Compound	Theory	Remark	Schottky barrier Φn [eV]
monolayer WSi2N4 on ZrTe2	ML-r²SCAN+rVV10 with HSE06 band edges	this method failed a lab check	2.01
monolayer ZrS3 on ZrTe2	ML-r²SCAN+rVV10 with HSE06 band edges	this method failed a lab check	0.36
Sc (0001)/ML PtTe2	ML-r²SCAN+rVV10 with HSE06 band edges	this method failed a lab check	1.00
PdTe2/ML PtS2	ML-r²SCAN+rVV10 with HSE06 band edges	this method failed a lab check	0.74